Learned estimates of DFT results for real and hypothetical materials (not first-principles results)

A (001)-oriented surface of Pd₂AgMn [No. 123] was studied in ML-RPBE, where its adsorption energy of C by RPBE equals 3.24 eV.
RbLi2Pt2Au2 [P4/mmm] was studied in ML-r2SCAN, where its bulk modulus equals 52 GPa.
Within ML-r2SCAN, Hf₆Rh₁₆Ge₇ [No. 225] is found to have a shear modulus of 85 GPa.
Within ML-HSEsol, MgAl2Pd2C4 [P21/c] is found to have a formation energy of -0.04 eV per atom.
Al₁₈.₉P₉.₁Si₇O₆₅ glass was studied in ML-r2SCAN+rVV10 (remark: a learned potential made the glass), where its density equals 2.61 g/cm³.
Within an ML model of the study of a defect (r2SCAN+rVV10, against HSE06's band edges), interstitial H (Hᵢ) in WAsSbSe₂ [No. 71] (remark: further charges may be stable) is found to have a defect's formation energy in mid-gap, under the growth that favours it of 1.45 eV.
Within ML-r2SCAN+rVV10, Be(0001) on WSi-ended W5Si3(110) (W5Si3 structure) (remark: this method failed a lab check) is found to have a work of separation of 3.85 J/m².
Within ML-r2SCAN, Zr₁₉.₅Y₁₆.₆O₆₃.₉ glass (remark: a learned potential made the glass) is found to have a static dielectric constant of 21.6.
AuGa/Si(111), with H segregation was studied in ML-r2SCAN with HSE06 band edges (remark: this method failed a lab check), where its electron barrier equals 0.70 eV.
Ti₂₂Mg₁₁.₉Si₃.₄O₆₂.₇ glass was studied in ML-r2SCAN (remark: a learned potential made the glass), where its formation energy equals -2.92 eV/atom.
The (101) surface of Sr4Te3S2 [C2/m] was studied in ML-r2SCAN+rVV10, where its surface energy equals 0.43 J/m².
A Fe dopant on a Mg site (Fe_Mg) in MgZnTe₂ [No. 160] was studied in ML-r2SCAN+rVV10 with HSE06 band edges (remark: further charges may be stable), where its transition level above valence band (+1/0) equals 0.47 eV.